{"formula": "LiTi9Mn21IrPt28", "sg": "Amm2", "xc": "ML-DFT (r2SCAN)", "predicted fundamental gap including spin–orbit effects [eV]": 0.00}
{"formula": "Au2 Mg13 O40 Te2 W6", "sg": "P1", "xc": "ML-hybrid DFT (HSE06)", "predicted fundamental gap including spin–orbit effects [eV]": 3.07}
{"formula": "Cd3 Cr2 Mo1 O12", "sg": "P4/ncc", "xc": "ML-hybrid DFT (HSE06)", "predicted fundamental gap including spin–orbit effects [eV]": 3.21}
{"formula": "Ac3AgS2", "sg": "P4/nmm", "xc": "ML-r2SCAN+rVV10", "predicted fundamental gap including spin–orbit effects [eV]": 0.00}
{"formula": "TlAg(BF4)2", "sg": "R-3", "xc": "ML-DFT (r2SCAN)", "predicted fundamental gap including spin–orbit effects [eV]": 4.09}
{"formula": "Br4 Cd1 K4 Mo4 Ni3 O16", "sg": "C2/c", "xc": "ML-hybrid DFT (HSE06)", "predicted fundamental gap including spin–orbit effects [eV]": 3.82}
{"formula": "Ca2 Pd3 Pt3", "sg": "Pmmm", "xc": "ML-DFT (r2SCAN)", "predicted fundamental gap including spin–orbit effects [eV]": 0.00}
{"formula": "Au1 In6 Ir5 Sn3", "sg": "C2/c", "xc": "ML-DFT (r2SCAN)", "predicted fundamental gap including spin–orbit effects [eV]": 0.00}
{"formula": "Ca5 Sr3 Te8", "sg": "R-3m", "xc": "ML-hybrid DFT (HSE06)", "predicted fundamental gap including spin–orbit effects [eV]": 2.01}
{"formula": "Ga1 Ge1 Tl2", "sg": "I-42d", "xc": "ML-DFT (r2SCAN)", "predicted fundamental gap including spin–orbit effects [eV]": 0.00}
{"formula": "Bi1 O9 Pu2 Rb3", "sg": "P-3m1", "xc": "ML-DFT (r2SCAN)", "predicted fundamental gap including spin–orbit effects [eV]": 0.51}
{"formula": "N1 Nd3 S5 Zr1", "sg": "Cmc2_1", "xc": "ML-hybrid DFT (HSE06)", "remark": "4f levels left out", "predicted fundamental gap including spin–orbit effects [eV]": 1.89}